Approximate values from a learned model for real and hypothetical materials

When Bi5As3Se3 (Pmm2) (at 300 K) is calculated with ML-r2SCAN+rVV10, the isotopically pure lattice thermal conductivity is 1.43 W/mK.
When non-crystalline Si18.6Ta12.4Y4.4Sc1.1O38.1N25.4 is calculated with ML-DFT (r2SCAN) (remark: a learned potential made the glass), the estimated electronic gap counting tail states is 2.62 eV.
When amorphous W oxynitride with 59% N is calculated with ML-DFT (r2SCAN) (remark: a learned potential made the glass), the zero-frequency dielectric constant is 19.0.
We ran ML-DFT (r2SCAN) on amorphous Ga56Sr44 oxynitride with 43% N (remark: a learned potential made the glass) and found that its zero-frequency dielectric constant is 14.1.
When the (100) BeGa2SnAs4 surface (Pbcm) is calculated with ML-DFT (r2SCAN), the E_surf is 0.68 J/m².
We ran ML-DFT (r2SCAN) on Ru2P in contact with AlGaAs2(110) and found that its areal energy density of the interface is 0.87 J/m².
When Cr21Co7RhW3 (Pm-3n) is calculated with ML-DFT (r2SCAN), the plasma frequency is 1.96 eV.
We ran ML-DFT (r2SCAN) on the (110) MnHf4N5 surface (I4/m) and found that its work function is 2.52 eV.
When TlBC4N4 (I41/a) is calculated with ML-r2SCAN, quasi-harmonic to first order, the r²SCAN orientation-averaged coefficient of linear thermal expansion at room temperature is 25.1 ×10⁻⁶ K⁻¹.
When NpBi2P3O12 (P1) is calculated with ML-DFT (r2SCAN), the optical dielectric constant is 3.78.
When amorphous nickel-tungsten-cobalt-silicon (51 at.% Ni, 23 at.% W, 11 at.% Co and 15 at.% Si) is calculated with ML-DFT (r2SCAN) (remark: a learned potential made the glass; the modulus is about 15% above a fully relaxed glass's), the modulus of elasticity is 168 GPa.
We ran ML-RPBE on the (13-1) MnRh2Te4 surface (C2/m) and found that its RPBE-calculated oxygen adsorption energy ΔE_O* is 1.38 eV.